Predictions of a model fitted to DFT for possibly hypothetical materials.

Q: What does ML-DFT (r2SCAN) give for the (213) BeN2 surface [I4_1/amd]?
A: The surface energy per unit area is 0.85 J m⁻².

Q: What does ML-DFT (r2SCAN) give for the (102) K2NpO4 surface [I4/mmm]?
A: The surface energy per unit area is 0.56 J m⁻².

Task: estimate the ML-DFT (r2SCAN) result for the (100) InGaSeS2 surface [Cc].
Answer: surface energy per unit area 0.42 J m⁻²

Q: What does ML-DFT (r2SCAN) give for the (11-21) Ta3RhCr2In3 surface [P-62m]?
A: The surface energy per unit area is 1.60 J m⁻².

Q: What does ML-DFT (r2SCAN) give for the (0001) MgAu2Y surface [P6_3/mmc]?
A: The surface energy per unit area is 1.11 J m⁻².

Q: What does ML-DFT (r2SCAN) give for the (021) surface of CrPd8Pt2 [C2/m]?
A: The surface energy per unit area is 1.84 J m⁻².

Task: estimate the ML-DFT (r2SCAN) result for the (10-11) SmAg3Te3 surface [R-3].
Answer: surface energy per unit area 0.31 J m⁻²

Q: What does ML-DFT (r2SCAN) give for the (110) DyZnAu2 surface [I4/m]?
A: The surface energy per unit area is 1.06 J m⁻².

Task: estimate the ML-DFT (r2SCAN) result for the (110) Co2NbAl surface [Fm-3m].
Answer: surface energy per unit area 2.60 J m⁻²

Q: What does ML-DFT (r2SCAN) give for the (111) surface of Ti7SiOs6Pt3 [Fm-3m]?
A: The surface energy per unit area is 2.42 J m⁻².

Q: What does ML-DFT (r2SCAN) give for the (100) ZrAu6Y surface [Fm-3m]?
A: The surface energy per unit area is 1.11 J m⁻².

Task: estimate the ML-r2SCAN+U result for the (010) surface of Ni2(SO4)3 [Cmcm].
Answer: surface energy per unit area 0.40 J m⁻²